Surrogate-model predictions

ML-predicted r2SCAN run on CdTe [F-43m], Br substituting Te and migrating via a Te vacancy in charge state +3, zinc-blende finished: activation energy for migration = 1.11 eV
estimated r2SCAN run on AlN, Mn interstitial in charge state +1, wurtzite finished: activation energy for migration = 2.65 eV
surrogate r2SCAN run on ZrO2, Ga_O–V_O complex in charge state -1, tetragonal finished: activation energy for migration = 2.75 eV
surrogate r2SCAN run on polar orthorhombic HfO2, Fe interstitial carrying total charge 0 finished: hopping barrier for long-range diffusion = 1.49 eV